Estimates, from a fitted model

For each compound: ML-estimated thermal conductivity λ [W/m·K]; ML-estimated T_m [K]; ML-estimated volume per atom [Å³]; ML-estimated incompressibility [gigapascals]
Al$_2$O$_{12}$Si$_3$Zn$_3$ 3.86, 1778, 9.52, 180
Co$_2$Yb$_2$In$_2$Si$_6$O$_{21}$ 4.23, 1803, 11.91, 150
Ag$_{0.6305}$Hg$_{0.0195}$Bi$_{0.45}$I$_2$ 0.272, 632, 37.5, 15
TeBr4 0.54, 451, 35.4, 10
KSn3P3 1.96, 871, 27.6, 27
Mg(InN)$_2$ 7.3, 1401, 14.39, 110
Ca$_4$GdGa$_3$O$_{10}$ 2.45, 1922, 13.79, 120
MgSiN1.96Cl0.04Yb0.02O0.03 15.3, 2151, 11.03, 170
SrGa$_2$GeSe$_6$ (R3) 0.70, 1123, 25.8, 38
NbBe2 41.6, 2206, 11.46, 180
Cs$_3$La$_2$I$_6$Br$_3$ 0.416, 949, 44.4, 13
Yb$_{1.4}$Sc$_{0.6}$Si$_2$O$_7$ 3.93, 2139, 12.23, 160
Cd$_{0.82}$Zn$_{0.18}$Te 2.35, 1288, 32.5, 42
C9F7I2Nb 1.84, 632, 17.11, 10
Al$_{0.7}$B$_{0.3}$N 19.9, 2066, 9.33, 230
CdCoSb (F$\bar{4}$3m) 14.9, 1086, 19.27, 90
Ba$_{0.9}$Cu$_{0.1}$F$_2$ (Fm$\bar{3}$m) 2.10, 1419, 18.56, 56
BaGa2Ge2 13.3, 1080, 23.4, 54
AlAs$_{0.75}$Sb$_{0.25}$ 21.4, 1653, 24.1, 70
Cu2.4225Zn0.4275O4 6.7, 1209, 10.22, 150
Ba$_{0.2}$Sr$_{0.8}$SnO$_3$ 3.20, 2074, 13.29, 170
Ba$_{0.8}$Sr$_{0.2}$Te$_2$ 0.87, 1345, 37.5, 32
Li$_3$Tb$_2$P$_3$ 3.26, 1835, 18.38, 62
Cu3BiSe4 4.34, 928, 22.9, 61